tetragonal CuNbGe₂ (P4/nmm, tetragonal), Nb_Ge + Ge_Nb antisite pair, charge: 0 by ML-DFT-r2SCAN → energy to exchange two nearby atoms 3.55 eV
Sr2SiO4 (Pnma), (210) surface by ML-r2SCAN+rVV10 → ionization potential 5.17 eV
amorphous Bi78Si22 oxide by ML-r2SCAN+rVV10 (remark: a learned potential made the glass) → density 7.50 g/cm³
orthorhombic Li₆Te₂S (Amm2, orthorhombic) by ML-DFT-HSE06 → estimated band gap 3.22 eV